a-GeO2-SiO2-SnO2 (molar ratio 56:23:21)
functional: ML-r2SCAN+rVV10
remark: a learned potential made the glass
average distance between bonded atoms: 1.80 Å